Predictions of a model fitted to DFT for materials that may not exist:

At the ML-r2SCAN+rVV10 level, Mo-terminated MoC (0001) (tungsten carbide type) covered by RuAl (110) (remark: this method failed a lab check) shows a reversible work per unit area to separate the interface into two free surfaces of 4.88 J/m².